Predictions of a model fitted to DFT for materials that may not exist (not calculations):

Ba4PtO6 (space group R-3c); ML-DFT-r2SCAN; vibrational free energy (1000 K): -327 meV/atom
Sr$_3$AgNiO$_6$ (space group Cm); ML-DFT-r2SCAN; vibrational free energy (1000 K): -274 meV/atom
Zn2PdF6 (space group P-31m); ML-DFT-r2SCAN; vibrational free energy (1000 K): -294 meV/atom
Ca$_3$Ti$_2$Al$_{18}$ (space group Fd$\bar{3}$m); ML-DFT-r2SCAN; vibrational free energy (1000 K): -299 meV/atom
IrPSe (space group P2$_1$3); ML-DFT-r2SCAN; vibrational free energy (1000 K): -285 meV/atom
Cd2Ga8Ni2P2S21 (space group Cm); ML-r2SCAN+rVV10; vibrational free energy (1000 K): -333 meV/atom
Ba$_2$SeO$_5$ (space group Fmm2); ML-DFT-r2SCAN; vibrational free energy (1000 K): -294 meV/atom
TaMo2N8 (space group Cm); ML-r2SCAN+U; vibrational free energy (1000 K): -144 meV/atom
Ca$_3$TlNb (space group Pm$\bar{3}$m); ML-DFT-r2SCAN; vibrational free energy (1000 K): -491 meV/atom
PdS$_2$ (space group I4/mcm); ML-DFT-r2SCAN; vibrational free energy (1000 K): -336 meV/atom
Li$_7$NbS$_6$ (space group R3); ML-DFT-r2SCAN; vibrational free energy (1000 K): -282 meV/atom
UV$_2$O$_6$ (space group P$\bar{3}$1m); ML-r2SCAN+U; vibrational free energy (1000 K): -217 meV/atom
Sc$_2$Sn$_2$O$_7$ (space group P4/mmm); ML-r2SCAN+U; vibrational free energy (1000 K): -216 meV/atom
orthorhombic BiCrO$_3$; ML-r2SCAN+U; vibrational free energy (1000 K): -260 meV/atom
ErAuTl (space group F$\bar{4}$3m); ML-DFT-r2SCAN; vibrational free energy (1000 K): -564 meV/atom
LaBiO$_2$S (space group P2$_1$/m); ML-DFT-r2SCAN; vibrational free energy (1000 K): -346 meV/atom
CrSbF$_6$ (space group P$\bar{1}$); ML-r2SCAN+U; vibrational free energy (1000 K): -306 meV/atom
VO(OH) (space group Pmn21); ML-DFT-r2SCAN; vibrational free energy (1000 K): -64 meV/atom
Co$_2$Mn$_4$O$_{11}$ (space group R3m); ML-r2SCAN+U; vibrational free energy (1000 K): -141 meV/atom
LaAl$_2$Rh$_2$Au$_3$O$_{12}$ (space group P$\bar{1}$); ML-DFT-r2SCAN; vibrational free energy (1000 K): -197 meV/atom
Ca$_4$In$_2$Se$_2$S$_5$ (space group P4/mbm); ML-r2SCAN+rVV10; vibrational free energy (1000 K): -394 meV/atom
MgNb$_3$O$_8$ (space group Cm); ML-r2SCAN+rVV10; vibrational free energy (1000 K): -210 meV/atom
Dy3Sb5S12 (space group I-43m); ML-DFT-r2SCAN; vibrational free energy (1000 K): -400 meV/atom
Ba$_3$Pa$_2$P$_2$Pt$_6$O$_{25}$ (space group P$\bar{6}$); ML-DFT-r2SCAN; vibrational free energy (1000 K): -222 meV/atom